1. tetragonal In (101) grown on cubic BaS (100): ML-r2SCAN+rVV10 (remark: this method failed a lab check) work of separation W_sep 0.54 J/m²
2. cubic Pt (110) grown on cubic LaAlO3 (110), fit 3: ML-r2SCAN+rVV10 (remark: this method failed a lab check) work of separation W_sep 1.75 J/m²
3. tetragonal Bi2OS2 (001) grown on hexagonal V2AlC (0001): ML-r2SCAN+rVV10 (remark: this method failed a lab check) work of separation W_sep 3.32 J/m²
4. P-3m1 Nd2O2Se(01-11) on P63/mmc WSe2(0001): ML-r2SCAN+rVV10 (remark: this method failed a lab check) work of separation W_sep 0.38 J/m²